# Approximate values from a learned model (not simulated directly)

Q: What does ML-DFT (r2SCAN) give for tetragonal Zn3MnVN4(101) (space group P-42_1m, #113)?
A: The surface energy σ is 1.26 J m-2.

Task: estimate the ML-DFT (r2SCAN) result for tetragonal Y7Cu(101) (space group P4/mmm, #123).
Answer: surface energy σ 1.06 J m-2

Task: estimate the ML-r2SCAN+rVV10 result for rhombohedral BaSrCuGe(11-20) (space group R3m, #160).
Answer: surface energy σ 0.59 J m-2

Task: estimate the ML-DFT (r2SCAN) result for tetragonal V3Cu2(111) (space group P4/mbm, #127).
Answer: surface energy σ 2.30 J m-2

Task: estimate the ML-DFT (r2SCAN) result for hexagonal HfTa2(10-10) (space group P6_3/mmc, #194).
Answer: surface energy σ 2.23 J m-2

Task: estimate the ML-DFT (r2SCAN) result for orthorhombic Sc2AuZn3(111) (space group Fmmm, #69).
Answer: surface energy σ 1.30 J m-2

Task: estimate the ML-r2SCAN+rVV10 result for a (111) slab of cubic diindium monoxide (In2O) (space group Pn-3m, #224).
Answer: surface energy σ 0.41 J m-2

Q: What does ML-DFT (r2SCAN) give for orthorhombic LaNi2BiPd2(112) (space group Imm2, #44)?
A: The surface energy σ is 1.08 J m-2.

Q: What does ML-DFT (r2SCAN) give for tetragonal Ag2NiCl6(101) (space group P4_2/mnm, #136)?
A: The surface energy σ is 0.20 J m-2.

Q: What does ML-DFT (r2SCAN) give for tetragonal Er2OsAu(001) (space group P4/mmm, #123)?
A: The surface energy σ is 1.26 J m-2.

Task: estimate the ML-DFT (r2SCAN) result for the (100) surface of Cu2Co5Ge (space group Pbam).
Answer: surface energy σ 1.84 J m-2

Q: What does ML-DFT (r2SCAN) give for the (001) surface of Y4Mg3Cu (space group P4/mmm)?
A: The surface energy σ is 1.02 J m-2.